Machine-learning estimates, not calculations

[ML-estimated r²SCAN+rVV10] R-3m Bi2Te2S(0001) on Fm-3m CsF(100): work per unit area to separate the interface into two free surfaces = 0.19 J/m²
[ML-estimated r²SCAN+rVV10] P63/mmc Co(0001) on P6/mmm LaGa2(10-12): work per unit area to separate the interface into two free surfaces = 2.69 J/m²